Surrogate-model predictions

According to ML-estimated HSE06, the P_S-V_Zn complex in zinc-blende ZnS has an energy gain upon P_S(+1) + v_Zn(+1) + h⁺ → P_S–v_Zn(+3) of 2.6 eV. At the ML-estimated HSE06 level, Na on Si's site next to a vacancy of O in quartz (SiO2) (P3221) (remark: shallow levels aren't counted) shows a ε(+3/+1) measured down from the conduction band edge of 7.73 eV. According to ML-predicted r2SCAN, Ca_Mo with a neighbouring V_Mo in Mo (bcc) has a migration barrier of 1.63 eV. According to ML-predicted HSE06, the nearest-neighbour pair of a vacant Ge site and the S-on-Si substitution in SiGe, ordered as zinc blende (the real alloy is random) has a binding energy (attraction positive) for S_Si(0) + v_Ge(-2) → S_Si–v_Ge(-2) of 2.4 eV. According to ML-estimated HSE06, the V_Ga-V_Ga complex in wurtzite GaN (remark: shallow levels aren't counted) has a ε(+1/0) above the valence band maximum of 0.5 eV. According to ML-predicted HSE06, the Lu_Zr-Zn_Zr pair in m-ZrO2 has a binding energy of the complex formed via Lu_Zr(-1) + Zn_Zr(-2) → Lu_Zr–Zn_Zr(-3) of -0.22 eV. At the ML-estimated HSE06 level, a Be_Ti substitution paired with Fe on the Ti site in tetragonal SrTiO3 shows a reaction energy gain for Be_Ti(0) + Fe_Ti(0) → Be_Ti–Fe_Ti(0) of 0.39 eV. According to ML-predicted HSE06, Ba on Al's site next to a vacancy of O in θ-Al2O3 has a binding energy evaluated at the valence band's top of 1.21 eV. According to ML-predicted HSE06, the nearest-neighbour pair of the K_Ge substitutional defect and a single Ge vacancy in rutile GeO2 has a fixed-charge binding energy for K_Ge(-2) + v_Ge(-1) → K_Ge–v_Ge(-3) of 2.43 eV. According to ML-predicted HSE06, the complex formed by Ga at a substitutional site and vanadium at an interstitial site in c-Si (remark: shallow levels aren't counted) has a (+/0) defect level above the top of the valence band of 0.88 eV. At the surrogate HSE06 level, a N_O substitution paired with interstitial F in HfSiO4 (I41/amd) (remark: shallow levels aren't counted) shows a transition level above valence band (0/-1) of 3.09 eV. At the surrogate HSE06 level, Ba on the Si site paired with Zr on the Si site in beta-Si3N4 shows a binding energy (positive if they attract) (Ba_Si(-2) + Zr_Si(0) → Ba_Si–Zr_Si(-2)) of 0.44 eV. At the ML-predicted HSE06 level, B occupying one Si site and the Mg-on-Si substitution on neighbouring sites in 4H-SiC shows a pair binding energy at total charge -2 of -0.02 eV. At the estimated HSE06 level, the Mg_Ga-Na_Ga complex in zinc-blende GaP (F-43m) (remark: shallow levels aren't counted) shows a E(-2/-3) − E_VBM of 1.09 eV. At the ML-HSE06 level, the C_O substitutional defect next to O at an interstitial site in bixbyite In2O3 (remark: shallow levels aren't counted) shows a transition level above valence band (+4/+2) of 1.83 eV. At the ML-HSE06 level, an As atom occupying an In site next to F at a P site in zinc-blende InP shows a binding energy (Fermi level at the conduction band's bottom) of 1.53 eV. At the ML-HSE06 level, B on Al's site next to interstitial K in w-AlN shows a binding energy at E_F = mid-gap of 0.49 eV. At the ML-HSE06 level, a nearest-neighbor pair of interstitial Cu and substitutional W on the Zr sublattice in HfZrO4 (Pc) (an ordered alloy) shows a binding energy at E_F = the host's own trapped hole's level of -0.56 eV. At the estimated HSE06 level, Hf substituting for Ca next to O substituting for F in fluorite CaF2 (remark: shallow levels aren't counted) shows a +3/+2 transition level relative to the CBM (downward) of 8.29 eV. At the ML-predicted HSE06 level, Ba on Ga's site next to Be on Ga's site in zinc-blende GaAs (remark: shallow levels aren't counted) shows a transition level above valence band (+1/0) of 0.01 eV. According to ML-predicted HSE06, the 1NN complex of the Be_Mo substitutional defect with the Li-on-Mo substitution in molybdenite (MoS2) (P63/mmc) has a binding energy of the -1 complex of 1.54 eV. At the estimated r2SCAN meta-GGA level, diffusion of interstitial vanadium in bixbyite Sc2O3 (charge state +3) shows a migration barrier of 1.91 eV. At the ML-predicted HSE06 level, the Al-on-Si substitution and one Be atom in place of a host Si atom side by side in Si2N2O (Cmc21) (remark: shallow levels aren't counted) shows a E(-2/-3) − E_VBM of 3.05 eV. At the estimated HSE06 level, Sb substituting for Sn and one Cl atom in an interstitial position on neighbouring sites in cassiterite (SnO2) (remark: shallow levels aren't counted) shows a transition level above valence band (+1/0) of 2.84 eV.